# ML estimates for possibly hypothetical materials

## CsZn2SnP3 (Ama2), interstitial Sn, in the growth that favours it most
ML-r2SCAN with HSE06 band edges results
remark: further charges may be stable
formation energy for EF in the middle of the band gap: 2.76 eV

## LuKRb₂I₆ (No. 225)
ML-r2SCAN+rVV10 results
average electron effective mass: 1.08 m0

## AgRbGeSe₃(101) surface (No. 103)
ML-r²SCAN results
γ_surf: 0.22 J m-2

## RuSr₄O₆ (No. 160)
ML-PBEsol+U results
εs: 16.8

## Ga₃Co₂P₂ (No. 25)
ML-r2SCAN+rVV10 results
predicted Eg: 0.00 eV

## SbTaO4·H2O (P-1)
ML-r2SCAN+U and HSE06 results
high-frequency dielectric constant ε∞: 4.02

## CrSrSb(111) surface (No. 129)
ML-r²SCAN results
VBM depth below vacuum: 3.44 eV

## Be5PdTe6 (P42/mmc)
ML-r²SCAN results
formation energy: -0.41 eV atom⁻¹